Learned estimates of DFT results (not calculations):

Within ML-r2SCAN+rVV10, the Os(0001)–diamond-structured C(110) interface (remark: this method failed a lab check) is found to have a work of separation of 5.19 J/m².